Estimates from a network trained on simulations.

When O on P's site in Ag2P3 (space group C2/m) (in the growth that favours it most) is calculated with ML-r2SCAN with HSE06 band edges (remark: further charges may be stable), the formation energy for E_F in the middle of the band gap is 2.0 eV.
When PdSbTe3 (space group R-3m) is calculated with ML-r2SCAN+U+rVV10, the estimated bandgap is 0.0 eV.
When a film of a-SrO on SiGe3 is calculated with ML-r2SCAN with hybrid band edges (remark: a learned potential made the glass; this method failed a lab check), the electron injection barrier is 1.3 eV.
We ran ML-r2SCAN on ZrTaN3 (space group Ibca) and found that its estimated bandgap is 1.2 eV.
When amorphous SrSiPOx (Sr:Si:P = 82:9:9) is calculated with ML-r2SCAN+rVV10 (remark: a learned potential made the glass), the mass density is 4.3 g cm⁻³.
When BiScO3 (010) on ZrSiO4 (100) is calculated with ML-r2SCAN+rVV10 with HSE06 band edges, the VBO (film − the substrate) is 1.0 eV.
When nitrogen incorporated on the oxygen sublattice (N_O) in Y2Po2TeSeO5 (space group Pna21) (at the chemical potential limit most favorable to the defect) is calculated with ML-r2SCAN with HSE06 band edges (remark: further charges may be stable), the formation energy for E_F in the middle of the band gap is 2.2 eV.
When In2VO4(AsO4) (space group Amm2) is calculated with ML-r2SCAN+U, the estimated bandgap is 3.2 eV.
When CdO (100) on CdGeAs2 (101) is calculated with ML-r2SCAN+rVV10 with HSE06 band edges, the VBO (film − the substrate) is -1.4 eV.
We ran ML-r2SCAN+rVV10 on the (10-11) facet of Bi13Sb2As2Au13 (space group P3m1) and found that its workfunction is 4.4 eV.
When amorphous Si70Sc30 oxide is calculated with ML-r2SCAN (remark: a learned potential made the glass), the energy of formation per atom is -3.1 eV per atom.
When the (0001) facet of Sc4MgB4ON2 (space group P-3m1) is calculated with ML-r2SCAN, the workfunction is 4.1 eV.
When VH2 in contact with GaN (0001) is calculated with ML-r2SCAN with HSE06 band edges (remark: this method failed a lab check), the n-SBH is 0.7 eV.
When Y3AuO6 (space group P-1) is calculated with ML-r2SCAN (remark: without LO-TO splitting), the highest optical phonon frequency at Γ is 647 cm⁻¹.
When HgSiSe3 (space group Pnma) is calculated with ML-r2SCAN+rVV10, the isotropic average of the lattice thermal conductivity tensor at 300 K without isotopic disorder (phonon Boltzmann equation, r2SCAN meta-GGA) is 0.8 W/m·K.
When Cs2TeSe4 (space group C2) is calculated with ML-r2SCAN+rVV10, the valence-band hole effective mass is 1.2 m0.